Estimates for ideal, clean interfaces

ML-predicted r2SCAN+rVV10 gives the interface between Al3Sc(111) and lithium fluoride (001) (remark: this method failed a lab check: a work of adhesion's change between two substrates) an ideal work of separation (W_sep) of 0.43 J/m². ML-predicted r2SCAN+rVV10 gives hexagonal niobium nitride (10-10) deposited on KSnAs(10-10) (remark: this method failed a lab check: work of separation) a separation work of 1.05 J/m². ML-predicted r2SCAN+rVV10 predicts that diiron boride (211) deposited on zirconium nitride (100) has a separation work of 2.79 J/m². ML-predicted r2SCAN+rVV10 gives P4/mbm Nb3Si2(110) on C2/m TaSb2(10-1) a separation work of 3.2 J/m². ML-predicted r2SCAN+rVV10 predicts that magnesium hydride (110) deposited on Cs2P3(111) has a separation work of 0.4 J/m². ML-predicted r2SCAN+rVV10 predicts that palladium monogermanide (011) deposited on SrPd5(10-10) has a separation work of 3.38 J/m². ML-predicted r2SCAN+rVV10 predicts that magnesium(0001) deposited on CoPt(101) has a separation work of 3.03 J/m². ML-predicted r2SCAN+rVV10 gives F-43m CuI(100) on Fm-3m Xe(110) a separation work of 0.14 J/m². ML-predicted r2SCAN+rVV10 predicts that tin(110) deposited on titanium digermanide (001) has a separation work of 1.54 J/m². ML-predicted r2SCAN+rVV10 gives ruthenium(0001) deposited on beryllium sulfide (110) (remark: this method failed a lab check: work of separation) a separation work of 1.78 J/m². ML-predicted r2SCAN+rVV10 gives R-3 ZnGeO3(0001) on F-43m ZnTe(111)A a separation work of 0.68 J/m². ML-predicted r2SCAN+rVV10 predicts that I-4 Zr3Te(100) on Pm-3m PrCd(110) has a separation work of 2.12 J/m². ML-predicted r2SCAN+rVV10 gives lithium(100) deposited on strontium tungstate (001) (remark: this method failed a lab check: work of separation) a separation work of 0.81 J/m². ML-predicted r2SCAN+rVV10 predicts that platinum(111) deposited on rubidium tetrachlorozincate (011) (remark: this method failed a lab check: work of separation) has a separation work of 0.52 J/m². ML-predicted r2SCAN+rVV10 gives LaRu2(100) deposited on lead(100) a separation work of 1.95 J/m². ML-predicted r2SCAN+rVV10 gives Pm-3m ThRh3(100) on I-42d ZnGeAs2(100) (remark: this method failed a lab check: work of separation) a separation work of 3.4 J/m². ML-predicted r2SCAN+rVV10 predicts that potassium tantalate (110) deposited on tetragonal barium titanate (100) has a separation work of 1.44 J/m². ML-predicted r2SCAN+rVV10 predicts that the interface between yttrium(0001) and lithium tantalate (10−10) (remark: this method failed a lab check: a work of adhesion's change between two substrates) has an ideal work of separation (W_sep) of 2.07 J/m². ML-predicted r2SCAN+rVV10 gives chromium monoboride (010) deposited on Pt2Ge(10-11) a separation work of 3.91 J/m². ML-predicted r2SCAN+rVV10 gives the interface between gold(001) and β-gallia-structured alumina(100) (remark: this method failed a lab check: a work of adhesion's change between two substrates) an ideal work of separation (W_sep) of 0.54 J/m². ML-predicted r2SCAN+rVV10 predicts that Mo3Ge(100) deposited on Mo5Ge3(100) has a separation work of 3.46 J/m². ML-predicted r2SCAN+rVV10 predicts that AlB2-type yttrium disilicide (11-20) deposited on beryllium(10-11) has a separation work of 1.81 J/m². ML-predicted r2SCAN+rVV10 predicts that NbAu2(10-10) deposited on ZrRu(100) has a separation work of 4.87 J/m². ML-predicted r2SCAN+rVV10 gives YRh2(100) deposited on trivanadium silicide (100) a separation work of 4.51 J/m². ML-predicted r2SCAN+rVV10 gives MnPd(101) deposited on tungsten carbide (10-10) a separation work of 3.24 J/m². ML-predicted r2SCAN+rVV10 gives CoPt(101) deposited on copper indium sulfide (101) (remark: this method failed a lab check: work of separation) a separation work of 1.81 J/m². ML-predicted r2SCAN+rVV10 gives tantalum carbide (100) deposited on Ni2In3(01-11) a separation work of 2.1 J/m². ML-predicted r2SCAN+rVV10 predicts that Fm-3m ThN(100) on Fm-3m K2Se(110) (remark: this method failed a lab check: work of separation) has a separation work of 0.68 J/m². ML-predicted r2SCAN+rVV10 predicts that Ti3AlN(110) deposited on platinum(100) has a separation work of 6.84 J/m². ML-predicted r2SCAN+rVV10 gives F-43m ZnTe(110) on R-3m NaN3(01-12) a separation work of 0.23 J/m². ML-predicted r2SCAN+rVV10 predicts that Ta2AlC(0001) deposited on RuGa2(001) (remark: this method failed a lab check: work of separation) has a separation work of 4.72 J/m². ML-predicted r2SCAN+rVV10 predicts that scandium antimonide (100) deposited on erbium arsenide (100) has a separation work of 1.53 J/m².